To the reader: each result here is what a machine-learned model estimates the named functional would give, not a calculation or measurement. Some random noise has been added.

According to ML-estimated HSE06, the binding energy (positive if they attract) (between neutral defects) for Br on O's site next to interstitial Pt in MgO (Fm-3m) equals 1.0 eV.
System: a complex of an antimony dopant on a zinc site and chromium in an interstitial position in cubic ZnS; functional: ML-estimated HSE06; pairing energy for neutral defects (positive = bound): 2.2 eV.
For a pair made of Re substituting for W and the Cu interstitial in 2H-WSe₂, the E_b (positive if bound) for neutral defects expected from ML-estimated HSE06 is 0.89 eV.
For the binding energy (positive if they attract) (between neutral defects) of a pair made of a Pd interstitial defect and F at the Te position in zinc-blende ZnTe, ML-estimated HSE06 yields 0.46 eV.
Question: For an extra Au atom on the monolayer in the first coordination shell of an adsorbed Ti atom in monolayer MoTe2 (remark: all defects neutral), what is the defect-pair binding energy in ML-estimated HSE06? Answer: about 1.5 eV.
The ML-estimated HSE06 result for the E$_{b}$ for neutral defects (energy cost of separating the pair) of Li on Cd's site next to interstitial Au in zinc-blende CdTe (F-43m) is about 1.2 eV.
In the ML-estimated HSE06 description of a defect pair of the tin vacancy and a scandium atom occupying a tin lattice site in cassiterite (tin(IV) oxide), the E$_b$ (positive if bound) for neutral pair from neutral constituents is -0.8 eV.
For the binding energy (neutral defects, positive means attraction) for the tantalum-platinum pair (Ta(Cd)–Pt(i)) in zinc-blende CdTe, the ML-estimated HSE06 value is about 1.6 eV.
With the ML-estimated HSE06 functional, the E_bind (neutral defects, isolated defects minus complex) for the W_Zr–v_Si pair in zircon (ZrSiO4) works out to 4.08 eV.
ML-estimated HSE06 predicts the E$_{bind}$ for neutral defects (positive = bound) for a vacancy of Al next to Re on Al's site in rhombohedral LaAlO3 (R-3c) to be 2.4 eV.
